Surrogate-model predictions

SiC (P63mc), He migration by the interstitial mechanism, 4H, charge +2 by estimated r2SCAN => long-range migration barrier 1.96 eV
monoclinic ZrO2, nearest-neighbour configuration of one Cu atom in place of a host Zr atom and Mg on the Zr sublattice by ML-HSE06 => fixed-charge binding energy for Cu_Zr(-1) + Mg_Zr(-2) → Cu_Zr–Mg_Zr(-3) 0.23 eV
monoclinic HfO2, Al_Hf-V_Hf complex by ML-HSE06 => energy released by the reaction Al_Hf(-1) + v_Hf(-2) → Al_Hf–v_Hf(-3) 0.76 eV